Surrogate-model predictions for known or invented materials.

Within ML-r2SCAN+rVV10, Ga–Ge–Te–Se glass (24 at.% Ga, 10 at.% Ge, 51 at.% Te and 15 at.% Se) (remark: a learned potential made the glass) is found to have a formation energy E_f of -0.22 eV per atom.
N6 Sc2 Th3 in R-3c was studied in ML-r2SCAN, where its predicted energy gap equals 1.81 eV.
the Ge0.75Si0.25/GaSb0.3125P0.6875 heterojunction (substrate: Si0.25Ge0.75(001)) was studied in ML-HSE06 with spin–orbit coupling (remark: this method failed a lab check), where its valence band offset ΔEv (positive if lower in GaP0.6875Sb0.3125) equals 0.14 eV.
Yb2Fe14CoMo in R-3m was studied in ML-r2SCAN, where its formation energy equals 0.06 eV per atom.
BiInGaTiOx glass (Bi:In:Ga:Ti = 84:8:4:4) was studied in ML-r2SCAN+rVV10 (remark: a learned potential made the glass), where its material density equals 8.03 g/cc.
As2 Li1 Ni2 in I4/mmm was studied in ML-r2SCAN (remark: without LO-TO splitting), where its ω_max(Γ) equals 311 cm⁻¹.
Within ML-HSE06, on the structure from r2SCAN+U, Hf3 Ni2 O8 in C2/m is found to have an optical dielectric constant of 3.98.
Within ML-r2SCAN, a neutral calcium monovacancy in Ca2 Pd2 Y1 in Pbca (Ca-rich conditions) is found to have a defect formation enthalpy ΔHf of 1.88 eV.
C17H11MnP5S2 in C2/c was studied in ML-r2SCAN+rVV10, where its predicted energy gap equals 1.87 eV.
Ga1 Hf3 In2 in Pbcm was studied in ML-r2SCAN, where its formation energy equals -0.34 eV per atom.
Within ML-r2SCAN+rVV10 with HSE06 band edges, Fm-3m Ca(111) on P-62m SrAs(10-10) (remark: this method failed a lab check) is found to have a Schottky barrier to the conduction band of -0.19 eV.
Gd1 K2 O8 Tl1 V2 in P-3m1 was studied in ML-r2SCAN, where its static dielectric constant equals 15.6.
The (011) surface of LaGdO3 in Pnma (from the bulk band edges) was studied in ML-r2SCAN, where its IP equals 4.43 eV.
Within ML-r2SCAN+rVV10, Eu1 P1 S4 Tl1 in Pnma is found to have an electron band mass of 0.75 m₀.
the Mo (111)/1L ZrS3 junction was studied in ML-r2SCAN+rVV10, where its rigid work of separation equals 5.17 J/m².
an amorphous SiO2–HfO2 dielectric stack incorporating a layer of Nd–Sn–O with cation fractions of 75% Nd and 25% Sn was studied in ML-r2SCAN (remark: a learned potential made the glass; this method failed a lab check; the HfO2 is largely crystalline), where its ΔVT equals -0.462 V.